Machine-learning estimates, not calculations

formula, space group, case, method, result
wurtzite ZnO, -, (Oᵢ–As_Zn) defect complex, surrogate HSE, pair binding energy (energy cost of separating the pair) for As_Zn²⁺ + Oᵢ⁰ ⇌ (As_Zn–Oᵢ)²⁺ 0.41 eV
SiO2, P3221, "H migration by the interstitial mechanism, α-quartz, charge +1", ML-estimated HSE, migration barrier 0.52 eV
wurtzite GaN, "P6₃mc, no. 186", (Cᵢ–As_N) defect complex, surrogate HSE, pair binding energy (energy cost of separating the pair) for As_N⁰ + Cᵢ²⁺ ⇌ (As_N–Cᵢ)²⁺ 0.69 eV
monoclinic ZrO₂, "P2₁/c, no. 14", (Sn_Zr–Nb_Zr) defect complex, estimated HSE, pair binding energy (energy cost of separating the pair) for Nb_Zr⁰ + Sn_Zr²⁻ ⇌ (Nb_Zr–Sn_Zr)²⁻ 0.13 eV